Machine-learning estimates, not calculations

1. HfO2 [Pca21], F on O's site next to interstitial Li: surrogate DFT-HSE06 (remark: shallow levels aren't counted) (0/2+) charge transition level below the CBM 0.95 eV
2. diamond cubic elemental silicon [Fd-3m, no. 227], substitutional Se complexed with substitutional Cu: ML-estimated DFT-HSE06 (remark: shallow levels aren't counted) (1-/0) charge transition level below the CBM 0.16 eV
3. beta-Ga2O3 [C2/m], Te on O's site next to Y on Ga's site: ML-predicted DFT-HSE06 (remark: shallow levels aren't counted) (0/2+) charge transition level below the CBM 2.44 eV
4. diamond-cubic Ge [Fd-3m], Bi on Ge's site next to Cl on Ge's site: ML-predicted DFT-HSE06 (remark: shallow levels aren't counted) (1+/2+) charge transition level below the CBM 0.41 eV
5. baddeleyite (zirconium oxide), Ni at the Zr position complexed with Ge at the Zr position: estimated DFT-HSE06 (remark: shallow levels aren't counted) (4-/2-) charge transition level below the CBM 1.2 eV
6. HfZrO4 [Pc], Li on Zr's site next to interstitial Co, an ordered alloy: surrogate DFT-HSE06 (remark: shallow levels aren't counted) (4-/3-) charge transition level below the CBM 0.13 eV
7. wurtzite aluminium nitride, C interstitial defect complexed with Zr at the Al position: ML-estimated DFT-HSE06 (remark: shallow levels aren't counted) (1+/2+) charge transition level below the CBM 4.07 eV